Estimates from a network trained on simulations for known or invented materials (not simulated directly):

ML-HSE06 run on Lu2PtO5 (space group C2/c, no. 15), (100) surface, from the bulk band edges finished: conduction band minimum below the vacuum level = 2.1 eV
ML-r2SCAN run on FeGe2As3 (space group Cc, no. 9), (010) surface, from the bulk band edges finished: conduction band minimum below the vacuum level = 4.6 eV
ML-HSE06 run on SnHf7O16 (space group I-4m2, no. 119), (001) surface, from the bulk band edges finished: conduction band minimum below the vacuum level = 3.0 eV
ML-HSE06 run on SrRuO5 (space group C2/m, no. 12), (001) surface, from the bulk band edges finished: conduction band minimum below the vacuum level = 5.7 eV
ML-r2SCAN run on NaSnO5As (space group C2/c, no. 15), (001) surface, from the bulk band edges finished: conduction band minimum below the vacuum level = 4.8 eV
ML-r2SCAN run on Mg2AlO2N (space group Cmc21), (310) surface, from the bulk band edges finished: conduction band minimum below the vacuum level = 1.6 eV
ML-HSE06 run on Bi2Te2S (space group R-3m), (10-17) surface, from the bulk band edges finished: conduction band minimum below the vacuum level = 4.3 eV
ML-r2SCAN run on Ga2ZnP2S (space group Pmn2_1, no. 31), (120) surface, from the bulk band edges finished: conduction band minimum below the vacuum level = 3.6 eV
ML-HSE06 run on PdAgSbS3 (space group P2_12_12_1, no. 19), (001) surface, from the bulk band edges finished: conduction band minimum below the vacuum level = 4.3 eV
ML-HSE06 run on Bi2Ge2O7 (space group C2/m, no. 12), (001) surface, from the bulk band edges finished: conduction band minimum below the vacuum level = 2.0 eV
ML-HSE06 run on PtCs2C2 (space group P-3m1, no. 164), (0001) surface, from the bulk band edges finished: conduction band minimum below the vacuum level = 0.8 eV
ML-r2SCAN run on SnBeAg2Se4 (space group I-42m, no. 121), (211) surface, from the bulk band edges finished: conduction band minimum below the vacuum level = 5.3 eV
ML-HSE06 run on MgHg2Mn2Te5 (space group I-4m2), (112) surface, from the bulk band edges finished: conduction band minimum below the vacuum level = 4.2 eV
ML-HSE06 run on CdCu2SiTeS3 (space group Cm, no. 8), (11-1) surface, from the bulk band edges finished: conduction band minimum below the vacuum level = 3.9 eV
ML-HSE06 run on CsKBaP2O7 (space group P21/c), (001) surface, from the bulk band edges finished: conduction band minimum below the vacuum level = -0.7 eV
ML-HSE06 run on CrPO4 (chromium orthophosphate) (space group C2/m, no. 12), (201) surface, from the bulk band edges finished: conduction band minimum below the vacuum level = 4.3 eV